LuFe2Ge2 (I4/mmm)
functional: ML-r2SCAN meta-GGA
G: 54 GPa

Ac3Bi5O12 (I-43m)
functional: ML-r2SCAN meta-GGA
G: 31.6 GPa

Cu2AlCrO4 (P-3m1)
functional: ML-r2SCAN+U
G: 73 GPa

Tb12Zn3MoTe16 (I-42m)
functional: ML-r2SCAN+rVV10
G: 29.2 GPa